triclinic C11H11NO4S in P-1, No. 2 by ML-HSE06 => estimated bandgap 3.79 eV
orthorhombic InBr3 in Pnma, No. 62 by ML-HSE06 => estimated bandgap 3.44 eV
orthorhombic CsC7 in Pbcm, No. 57 by ML-HSE06 => estimated bandgap 0.00 eV
Cu2InGaTe4 in I-4 by ML-evGW0 => estimated bandgap 1.01 eV
Mn2S3 in R-3c by ML-HSE06 => estimated bandgap 0.00 eV
GaAlSe3 in I41/amd by ML-HSE06 => estimated bandgap 1.72 eV
orthorhombic RaGa2O4 in Cmcm, No. 63 by ML-PBE0 => estimated bandgap 4.72 eV
Ga6TcSi16SeO48 in P1 by ML-HSE06 => estimated bandgap 2.97 eV
orthorhombic TiMn3RuP4 in Pnma, No. 62 by ML-HSE06 => estimated bandgap 0.00 eV
Na2ZnPH in P21/m by ML-HSE06 => estimated bandgap 2.44 eV
tetragonal BaHoCo4O7 in I-42d, No. 122 by ML-HSE06 (remark: 4f levels left out) => estimated bandgap 2.18 eV
monoclinic CuGe2Sb3 in Cc, No. 9 by ML-HSE06 => estimated bandgap 0.00 eV